Surrogate-model predictions

crystal & symmetry & case & method & association energy ((Ti_Hf-vanadium_i)′′′ formed from Ti_Hf′′ + vanadium_i′, isolated defects minus complex) [eV] \\
\hline
monoclinic HfO2 & P21/c & Ti on Hf's site next to interstitial vanadium (V, which isn't a vacancy) & ML-estimated DFT-HSE06 & 0.09 \\